A fitted model's guesses for possibly hypothetical materials.

With ML-hybrid DFT (HSE06), we obtain for K3Ag2NiN9 [P21/m] an estimated E_gap of 2.35 eV. Calculations on Bi2Ni2O5 [P21212] with ML-hybrid DFT (HSE06) yield an estimated E_gap of 2.48 eV. Calculations on Ag2CoMnO4 [P2/m] with ML-GW (G0W0@r²SCAN) yield an estimated E_gap of 0.90 eV. With ML-hybrid DFT (HSE06), we obtain for LaMgPO [Cmcm] an estimated E_gap of 1.61 eV.